ML estimates for possibly hypothetical materials (not calculations)

Mn3In3Ga5Pt2 (Cc) / ML-r2SCAN / elastic constant (C13) 53 GPa
Y2Ag3Zn (P63/mmc) / ML-r2SCAN / elastic constant (C13) 58 GPa
Ba2Mg3Ga5 (P-4m2) / ML-r2SCAN / elastic constant (C13) 29 GPa
C20H8F12N2O8Ir2 (P-1) / ML-r²SCAN+rVV10 / elastic constant (C13) 11 GPa
Sc10Ge3Te3 (P-62m) / ML-r2SCAN / elastic constant (C13) 39 GPa
La6CoRh2Au (R3) / ML-r2SCAN / elastic constant (C13) 30 GPa
ordered Sr2.5Ca2.5Mg (C2/m) / ML-r2SCAN / elastic constant (C13) 10 GPa
TlRuF6 (P-31c) / ML-r2SCAN / elastic constant (C13) 12 GPa